These calculated values have been blurred a little, so none is exact.

For the upper bound on the migration barrier (in all three dimensions) for lanthanum diffusing interstitially in GaN (3+ charge state) (remark: In r2SCAN a form with the displaced host atom further from the guest, or the host further rearranged, lies up to 0.8 eV below the lowest compact form), the approximate DFT-r2SCAN value is 0.90 eV.
The short answer is that the approximate DFT-r2SCAN segregation energy (from the interior of Si0.5Ge0.5) for the Si<sub>0.5</sub>Ge<sub>0.5</sub>/Si(111) heterojunction with Ga on an interfacial Ge or Si site (1.95×10¹⁴ per cm²) (remark: the alloy is an ordered stand-in) is about 0.0 eV.
We consider Si0.03125Ge0.96875/Si0.375Ge0.625 on Si0.03125Ge0.96875(001), for which the approximate HSE06 + SOC hole barrier from the first layer into the second is about 0.28 eV.
The approximate r²SCAN+rVV10 result for the unrelaxed work of separation of WSSe monolayer (S side down) on a Ca<sub>2</sub>N electrode is about 1.48 J/m².
Evaluating the segregation energy from the bulk for Ga substituting for Si in plane 3 (site 1, 4 Si neighbors) at the a-Co<sub>0.50</sub>Si<sub>0.50</sub>/Si interface, sample 3 with approximate r²SCAN (Ansatz, unrelaxed, k points: 4) gives about -0.29 eV.
For Mg replacing Ge or Si at the interface between Ge and the Si(110) substrate (1.59×10¹⁴ per cm²), the approximate DFT-r2SCAN segregation energy (from the interior of Si) is -0.97 eV.
In this work, the segregation energy at the deepest site for O in the Ni matrix (T = 700 K) at the approximate DFT-r2SCAN level is -1.77 eV.
According to approximate r²SCAN+rVV10 with HSE06 band edges, the valence offset (film less substrate) for PrN(100) (Fm-3m)/Lu<sub>2</sub>O<sub>3</sub>(100) (Ia-3) (remark: 4f levels left out) equals 2.2 eV.
